crystal; space group; case; functional; remark; result
C15H12N2O6; Pmc21, orthorhombic; vacant oxygen site, at the allowed chemical potentials that minimize its formation energy; ML-r²SCAN with HSE06 band edges; further charges may be stable; midgap formation energy 0.57 eV
gamma-calcium orthogermanate; -; hydrogen in an interstitial position; an ML model of the study of a defect (r²SCAN, against HSE06's band edges); further charges may be stable; formation energy of the defect with the Fermi level at mid-gap, under growth conditions that favour it 0.60 eV
ordered Mg0.125Zn0.875Se; C2, monoclinic; vacant magnesium site, at the allowed chemical potentials that minimize its formation energy; ML-r²SCAN+rVV10 with HSE06 band edges; further charges may be stable; midgap formation energy 1.16 eV
BiSe3Tl; R3m, rhombohedral; native bismuth interstitial, at the allowed chemical potentials that minimize its formation energy; ML-r²SCAN+rVV10 with HSE06 band edges; further charges may be stable; midgap formation energy 0.85 eV
AlN3SiSr; Cc, monoclinic; vacant silicon site, at the allowed chemical potentials that minimize its formation energy; ML-r²SCAN with HSE06 band edges; further charges may be stable; midgap formation energy 6.44 eV
Rb2Se2; P-62m, hexagonal; nitrogen substituting for selenium, at the allowed chemical potentials that minimize its formation energy; ML-r²SCAN+rVV10 with HSE06 band edges; further charges may be stable; midgap formation energy 3.88 eV
SrSnS3; Pnma; Bi on Sn's site, in the growth that favours it most; ML-r²SCAN with HSE06 band edges; further charges may be stable; midgap formation energy 0.72 eV
HfSi2O6; C2/c; N on O's site, in the growth that favours it most; ML-r²SCAN with HSE06 band edges; further charges may be stable; midgap formation energy 1.43 eV
ordered In0.5Ga0.5Sb; P-4m2, tetragonal; boron substituting for antimony; an ML model of the study of a defect (r²SCAN+rVV10, against HSE06's band edges); further charges may be stable; formation energy of the defect with the Fermi level at mid-gap, under growth conditions that favour it 2.58 eV
Al2As3Ga2In2P3; Cc, monoclinic; gallium on the indium site, at the allowed chemical potentials that minimize its formation energy; ML-r²SCAN+rVV10 with HSE06 band edges; further charges may be stable; midgap formation energy -0.05 eV
Al4CaS7; Pmn21, orthorhombic; vacant aluminum site, at the allowed chemical potentials that minimize its formation energy; ML-r²SCAN with HSE06 band edges; further charges may be stable; midgap formation energy 1.53 eV
CuZn3InS5; P1; Sb on S's site, in the growth that favours it most; ML-r²SCAN with HSE06 band edges; further charges may be stable; midgap formation energy 1.49 eV
NaCuHgHfO4; P-1; Co on Cu's site; an ML model of the study of a defect (r²SCAN, against HSE06's band edges); further charges may be stable; formation energy of the defect with the Fermi level at mid-gap, under growth conditions that favour it 1.24 eV
KSbTe3; Pnma, orthorhombic; native potassium interstitial, at the allowed chemical potentials that minimize its formation energy; ML-r²SCAN+rVV10 with HSE06 band edges; further charges may be stable; midgap formation energy 1.62 eV
GaN; F-43m; Co on N's site, in the growth that favours it most; ML-r²SCAN with HSE06 band edges; further charges may be stable; midgap formation energy 4.54 eV
ordered AgGaSe1.5S0.5; C2, monoclinic; hydrogen in an interstitial position, at the allowed chemical potentials that minimize its formation energy; ML-r²SCAN with HSE06 band edges; further charges may be stable; midgap formation energy 1.37 eV